Machine-learning estimates, not calculations

formula & symmetry & case & method & remark & result \\
\hline
4H-SiC & P63mc & F on C's site next to O on C's site & ML-estimated HSE06 hybrid DFT & - & pairing energy (positive = bound) for F_C¹⁺ + O_C⁰ → (F_C–O_C)¹⁺ 1.34 eV \\
monoclinic HfO2 & P21/c & (Fe_Hf + Y_Hf) complex & ML-predicted HSE06 hybrid DFT & shallow levels aren't counted & (1-/0) defect level above the top of the valence band 0.95 eV \\